Estimates for ideal, clean interfaces

compound, method, remark, interfacial work of separation [J/m²]
cubic PtAl(110) grown on cubic InAs(110), ML-predicted r2SCAN+rVV10, this method failed a lab check: work of separation, 1.7
Ce(001) coating on V-terminated V3Si(001), ML-predicted r2SCAN+rVV10, "this method has passed no lab check, and failed one on pairs that react", 3.1
W5Si3-type V5Si3(101) grown on tetragonal FePt(101), ML-predicted r2SCAN+rVV10, -, 4.3
cubic YZn(100) grown on orthorhombic Sn2S3(001), ML-predicted r2SCAN+rVV10, this method failed a lab check: work of separation, 3.8
cubic antiperovskite Ca3PN(110) grown on rutile-type CoF2(100), ML-predicted r2SCAN+rVV10, -, 1.1
orthorhombic Sr2Si(001) grown on rhombohedral NaInS2(10-14), ML-predicted r2SCAN+rVV10, -, 1
orthorhombic PtSi(101) grown on orthorhombic PdSi(011), ML-predicted r2SCAN+rVV10, -, 2.3
tetragonal CuAlSe2(101) grown on tetragonal Bi2O2Se(101), ML-predicted r2SCAN+rVV10, -, 0.6
cubic LuMg(110) grown on orthorhombic YF3(111), ML-predicted r2SCAN+rVV10, this method failed a lab check: work of separation, 1.2
P63mc AlN(10-10) on C2/c BiVO4(11-1), ML-predicted r2SCAN+rVV10, -, 1.4
trigonal CaMg2Sb2(10-11) grown on tetragonal MgF2(101), ML-predicted r2SCAN+rVV10, -, 0.6
tetragonal CuBSe2(101) grown on zircon TbVO4(100), ML-predicted r2SCAN+rVV10, -, 0.6
Fm-3m CaO(100) on Fd-3m C(100), ML-predicted r2SCAN+rVV10, -, 1.8
hexagonal NbB2(0001) grown on rhombohedral Sb(0001), ML-predicted r2SCAN+rVV10, -, 2.1
rhombohedral PdCoO2(0001) grown on orthorhombic Ca2SiO4(100), ML-predicted r2SCAN+rVV10, this method failed a lab check: work of separation, 1.3
cubic Ca(100) grown on rhombohedral NaTmS2(10-14), ML-predicted r2SCAN+rVV10, this method failed a lab check: work of separation, 1.4
P4/mmm FeNi(001) on F-43m GaAs(100), ML-predicted r2SCAN+rVV10, this method failed a lab check: work of separation, 2.5
cubic LiBr(110) grown on cubic Cu3VS4(110), ML-predicted r2SCAN+rVV10, -, 0.7
W5Si3-type V5Si3(101) grown on orthorhombic CuSe2(010), ML-predicted r2SCAN+rVV10, -, 3.1
Hf(0001) coating on NbB(010), ML-predicted r2SCAN+rVV10, "this method has passed no lab check, and failed one on pairs that react", 4.3
Mn5Si3-type Ti5Si3(10-10) grown on tetragonal Sr2ZnN2(001), ML-predicted r2SCAN+rVV10, this method failed a lab check: work of separation, 2.1
Cmm2 V2MoO8(010) on I-4 Cu2ZnSnS4(100), ML-predicted r2SCAN+rVV10, -, 0.3
monoclinic Ni3Sn4(20-1) grown on orthorhombic Ag2BaSnS4(010), ML-predicted r2SCAN+rVV10, this method failed a lab check: work of separation, 1
rhombohedral Ca2PI(0001) grown on hexagonal CdSe(0001)A, ML-predicted r2SCAN+rVV10, -, 0.8